At the ML-r2SCAN level, Gd2OSe2 (space group P21/c) shows a stiffness coefficient c66 of 40.7 GPa.
At the ML-r2SCAN level, RbDy(CO3)2(110) surface (space group C2/c) (from the bulk band edges) (remark: 4f levels left out) shows an EA of 2.11 eV.